## HoSc$_{3}$O$_{6}$ [#72], $\mathrm{Ho_{i}}$ defect
ML-hybrid DFT (HSE06) results
remark: further charges may be stable; 4f levels left out
transition level above valence band (+1/0): 4.71 eV

## indium gallium zinc oxide [#63], $\mathrm{N_{O}}$ defect
ML-hybrid DFT (HSE06) results
remark: further charges may be stable
transition level above valence band (+1/0): 0.01 eV

## gallium nitride [#186], $\mathrm{Si_{Ga}}$ defect
ML-hybrid DFT (HSE06) results
remark: further charges may be stable
transition level above valence band (+1/0): 3.19 eV

## ZnGa2GeN4 [I-42m], Ga on Ge's site
ML-DD-RSH-CAM results
remark: further charges may be stable
transition level above valence band (+1/0): 0.23 eV

## BaAl$_{2}$TeO$_{6}$ [#99], $\mathrm{La_{Ba}}$ defect
ML-hybrid DFT (HSE06) results
remark: further charges may be stable
transition level above valence band (+1/0): 3.34 eV

## BaMgAsF [#129], $\mathrm{Fe_{Mg}}$ defect
ML-hybrid DFT (HSE06) results
remark: further charges may be stable
transition level above valence band (+1/0): 0.59 eV

## magnesium hydride [#62], $\mathrm{V_{H}}$ defect
ML-DD-RSH-CAM results
remark: further charges may be stable
transition level above valence band (+1/0): 3.80 eV

## cadmium telluride [#186], $\mathrm{In_{Cd}}$ defect
ML-r2SCAN+rVV10 with HSE06 band edges results
remark: further charges may be stable
transition level above valence band (+1/0): 1.58 eV

## Gd$_{3}$AlO$_{6}$ [#36], $\mathrm{Gd_{i}}$ defect
ML-DD-RSH-CAM results
remark: further charges may be stable
transition level above valence band (+1/0): 6.23 eV

## lanthanum(III) selenide [#12], $\mathrm{V_{Se}}$ defect
ML-DD-RSH-CAM results
remark: further charges may be stable
transition level above valence band (+1/0): 2.42 eV

## Cu$_{2}$ZnGeO$_{4}$ [#33], $\mathrm{Zn_{Cu}}$ defect
ML-r2SCAN with HSE06 band edges results
remark: further charges may be stable
transition level above valence band (+1/0): 1.51 eV

## Mg2BrCl3 [R-3m], O on Cl's site
ML-hybrid DFT (HSE06) results
remark: further charges may be stable
transition level above valence band (+1/0): 1.33 eV

## HgBAsS [R3m], S on As's site
ML-r2SCAN with HSE06 band edges results
remark: further charges may be stable
transition level above valence band (+1/0): 1.10 eV

## Zn$_{4}$V$_{2}$O$_{9}$ [#4], $\mathrm{Li_{i}}$ defect
ML-DD-RSH-CAM results
remark: further charges may be stable
transition level above valence band (+1/0): 3.55 eV

## Ga3O3(PO4) [R3m], V on Ga's site
ML-hybrid DFT (HSE06) results
remark: further charges may be stable
transition level above valence band (+1/0): 2.78 eV

## TaI2Cl2 [Immm], S on Cl's site
ML-r2SCAN+rVV10 with HSE06 band edges results
remark: further charges may be stable
transition level above valence band (+1/0): 0.47 eV